{"compound": "melt-quenched amorphous 33.1Al₂O₃-24.4Ga₂O₃-42.5ZrO₂ (mol%)", "method": "ML-r2SCAN with HSE06's shift", "remark": "a learned potential made the glass; this method failed a lab check", "estimated Tauc gap [eV]": 5.21}
{"compound": "melt-quenched amorphous Ge₃₀Sb₁₉Te₂₅Se₂₆", "method": "ML-r2SCAN with HSE06's shift", "remark": "a learned potential made the glass; this method failed a lab check", "estimated Tauc gap [eV]": 0.64}
{"compound": "melt-quenched amorphous 33.3Y₂O₃-56HfO₂-10.7ZrO₂ (mol%)", "method": "ML-r2SCAN with HSE06's shift", "remark": "a learned potential made the glass; this method failed a lab check", "estimated Tauc gap [eV]": 5.42}
{"compound": "melt-quenched amorphous Sb₄₇As₃₈S₁₅", "method": "ML-r2SCAN with HSE06's shift", "remark": "a learned potential made the glass; this method failed a lab check", "estimated Tauc gap [eV]": 0.33}
{"compound": "melt-quenched amorphous 46.2La₂O₃-48.5TiO₂-5.3Y₂O₃ (mol%)", "method": "ML-r2SCAN with HSE06's shift", "remark": "a learned potential made the glass; this method failed a lab check", "estimated Tauc gap [eV]": 4.69}
{"compound": "melt-quenched amorphous Si₀.₇₅B₀.₂₅O₁.₄₁₁N₀.₃₁", "method": "ML-r2SCAN with HSE06's shift", "remark": "a learned potential made the glass; this method failed a lab check", "estimated Tauc gap [eV]": 5.88}
{"compound": "melt-quenched amorphous Sb₃₇Zn₃₄Te₂₉", "method": "ML-r2SCAN with HSE06's shift", "remark": "a learned potential made the glass; this method failed a lab check", "estimated Tauc gap [eV]": 0.71}
{"compound": "melt-quenched amorphous 71Y₂O₃-29Lu₂O₃ (mol%)", "method": "ML-r2SCAN with HSE06's shift", "remark": "a learned potential made the glass; this method failed a lab check", "estimated Tauc gap [eV]": 5.09}
{"compound": "amorphous Ta67Y22Mo11 oxide", "method": "ML-r2SCAN with HSE06's shift", "remark": "a learned potential made the glass; this method failed a lab check", "estimated Tauc gap [eV]": 4.34}
{"compound": "melt-quenched amorphous 43ZrO₂-40SiO₂-17ZnO (mol%)", "method": "ML-r2SCAN with HSE06's shift", "remark": "a learned potential made the glass; this method failed a lab check", "estimated Tauc gap [eV]": 5.48}
{"compound": "melt-quenched amorphous LaO₀.₇₅N₀.₅", "method": "ML-r2SCAN with HSE06's shift", "remark": "a learned potential made the glass; this method failed a lab check", "estimated Tauc gap [eV]": 2.70}
{"compound": "melt-quenched amorphous Si₁₉Sb₂₆Ge₁₄Se₄₁", "method": "ML-r2SCAN with HSE06's shift", "remark": "a learned potential made the glass; this method failed a lab check", "estimated Tauc gap [eV]": 0.89}